Estimates, from a fitted model

# ML-estimated thermal conductivity λ [W/m·K]; ML-estimated formation enthalpy [eV/atom]; ML-estimated highest phonon frequency [cm^-1]; ML-estimated average volume per atom [Å³]
YSbTeSe2 0.89 -1.06 215 28.6
Pb0.51Sn0.49S 0.52 -0.53 257 25.0
Eu2B3Ir3O12 6.6 -2.18 1096 10.70
La2N0.94P0.06Cl3 (Ibam) 1.51 -2.51 458 24.6
Y0.24Ga0.76N 9.5 -0.92 710 12.68
BiCuSe0.8S0.2O 0.80 -0.74 440 17.19
La6Ta2N6O29 1.87 -2.05 1373 13.26
NaGaSe2 1.62 -1.02 262 24.2
Mg4CdGa3Ag3Se11 0.81 -0.87 314 25.2
potassium iridium ruthenium oxide (K2Ir0.93Ru0.07O3) 2.40 -1.40 687 16.68
triclinic RbLiH4S2Br2O6 (P-1) 0.81 -1.32 2594 15.66
barium copper fluoride (Ba0.2Cu0.8F2) 1.46 -2.36 573 12.73
LaCoSO 2.67 -2.19 479 16.83
tetragonal hafnium niobium antimonide (Hf0.02Nb0.98Sb) (I41md) 6.6 -0.41 241 20.7
SnS0.21Se0.79 1.14 -0.47 231 26.1
Sb3O4Br 1.50 -1.36 648 19.15
hafnium cobalt arsenide (Hf2CoAs6) 5.1 -0.64 278 17.77
orthorhombic strontium tantalum niobium oxide (Sr0.5Ta0.92Nb0.08O3) (Pnma) 2.16 -3.22 937 13.14
CuSbSeO 1.16 -0.71 434 16.89
cobalt(III) bromide (CoBr3) 1.28 -0.59 276 26.4
barium gallium arsenide (Ba5Ga4As6) 1.29 -1.00 250 29.2
Lu0.1Te1.926Pd0.9 12.6 -0.41 190 24.4
BeSb 14.8 -0.03 447 19.03
molybdenum nickel oxide (MoNiO2) 34.3 -1.40 651 10.72
zirconium aluminum silicide (Zr5Al2.52Si0.48) 6.9 -0.56 404 20.1
cerium titanium tungsten oxide (Ce2Ti4WO14) 2.15 -3.29 871 12.10
hexagonal LiHg2IO2 (P6222) 0.89 -0.89 666 20.2
lutetium aluminum selenide (Lu3AlSe4) 7.5 -1.76 269 23.0
zinc manganese sulfide (Zn0.8Mn0.2S) 5.2 -1.03 340 20.2
nickel manganese sulfide (Ni0.9Mn0.1S2) 4.52 -0.45 471 15.94
trigonal Si2Ni3S6 (P-31c) 3.16 -0.64 557 16.94
Ga2GeSe 5.3 -0.37 287 23.6